Approximate values from a learned model for real and hypothetical materials.

According to ML-r²SCAN+rVV10, the Ag(111)/Sn-terminated Ti2SnC(0001) interface (remark: this method failed a lab check) has an interface separation energy of 1.87 J/m^2.
According to ML-r²SCAN+rVV10, La(001) on AlF3(11−20) (rhombohedral trifluoride structure) (remark: this method failed a lab check) has an interface separation energy of 0.99 J/m^2.
At the ML-r²SCAN+rVV10 level, the Pt3Sn(111)/OsB2(210) interface (remark: this method failed a lab check) shows an interface separation energy of 3.14 J/m^2.
At the ML-r²SCAN+rVV10 level, the Au(111)/CeO2(111) interface (remark: this method failed a lab check) shows an interface separation energy of 0.76 J/m^2.
At the ML-r²SCAN+rVV10 level, the Ir(001)/YPO4(100) interface (remark: this method failed a lab check) shows an interface separation energy of 1.02 J/m^2.
At the ML-r²SCAN+rVV10 level, Cd(0001) on Sr-ended SrHfO3(010) (orthorhombic perovskite structure) (remark: this method failed a lab check) shows an interface separation energy of 0.66 J/m^2.
According to ML-r²SCAN+rVV10, Ir(001) on Mo2N(001) (anti-anatase structure) (remark: this method failed a lab check) has an interface separation energy of 4.72 J/m^2.
According to ML-r²SCAN+rVV10, Rh(001) on TaB(111) (CrB structure) (remark: this method failed a lab check) has an interface separation energy of 5.53 J/m^2.